Approximate values from a learned model for known or invented materials (not first-principles results):

At the ML-r2SCAN meta-GGA level, V$_\text{N}^{0}$ in Hf$_{26}$Mn$_2$Sc$_4$C$_{19}$N$_{13}$ (Pmmm) (N-rich regime) shows a defect formation enthalpy ΔH$_f$ of 2.15 eV.
At the ML-r2SCAN meta-GGA level, the (10$\bar{1}$0) LiI surface (P6$_3$/mmc) shows a meta-GGA (r2SCAN) adsorption energy for *H of 1.85 eV.
According to ML-HSE06 with spin–orbit coupling, a Zn$_{0.25}$Cd$_{0.75}$S/Zn$_{0.25}$Cd$_{0.375}$Mg$_{0.375}$S heterostructure, pseudomorphic on Si$_{0.21875}$Ge$_{0.78125}$(110) (remark: this method failed a lab check) has a conduction-band offset (Zn$_{0.25}$Cd$_{0.375}$Mg$_{0.375}$S minus Zn$_{0.25}$Cd$_{0.75}$S) of 0.46 eV.
At the ML-r2SCAN+rVV10 level, amorphous Zr52Bi34Ti14 oxide (remark: a learned potential made the glass) shows a mass density ρ$_m$ of 6.50 g cm⁻³.
At the ML-r2SCAN+rVV10 level, ZrS$_2$ monolayer in contact with NiSi$_2$(110) shows a W$_{ad}$ (unrelaxed) of 0.39 J/m^2.
According to ML-RPBE, the (211) Y$_2$CoO$_5$ surface (Pnma) has an adsorption energy of OH calculated with the RPBE functional of 0.73 eV.
At the ML-r2SCAN meta-GGA level, the (010) Tm$_2$YbS$_4$ surface (Pnma) shows a surface energy per unit area of 0.88 J/m^2.
According to ML-r2SCAN+rVV10, the (100) C$_{13}$H$_{11}$N surface (Pc) has a valence band maximum below the vacuum level of 4.86 eV.
According to ML-r2SCAN meta-GGA, the Ba–Ga exchange defect in Ba$_3$RhGa$_3$ (C2/m) (charge: 0) has an antisite pair formation energy (nearby sites) of 1.95 eV.
According to ML-r2SCAN meta-GGA, TiCuGa (P6$_3$/mmc) has a plasma frequency of 3.76 eV.
According to ML-HSE06 with spin-orbit coupling, RaBiSe$_2$F (P4/nmm) has a predicted band gap E$_g$ of 0.71 eV.
At the ML-r2SCAN meta-GGA level, Ta$_5$Cr$_5$Zr$_2$ (C2/m) shows an intrinsic resistivity at 300 K of 76 μΩ·cm.
At the ML-r2SCAN meta-GGA level, TaNi3(AsO4)6 (P21) shows a hole effective mass m$_p$* of 11.2 m0.
At the ML-r2SCAN+rVV10 level, glassy SiAlON (23.1 at.% Si, 18.2 at.% Al, 29.4 at.% O and 29.4 at.% N) (remark: a learned potential made the glass) shows a formation energy per atom (E$_{form}$) of -2.05 eV per atom.
According to ML-r2SCAN+rVV10 with HSE06 band edges, V(110) on top of scheelite-type CaMoO$_4$(001) has an n-SBH of 0.57 eV.
According to ML-HSE06 hybrid DFT, CaI$_2$ (P4$_2$/mnm) has a predicted band gap E$_g$ of 4.55 eV.